Output of a DFT surrogate for materials that may not exist (not first-principles results)

We ran ML-r²SCAN with hybrid band edges on amorphous Al0.5Sn0.5O1.5N0.17 on monolayer WSe2 (remark: a learned potential made the glass; this method failed a lab check) and found that its electron barrier is -0.85 eV.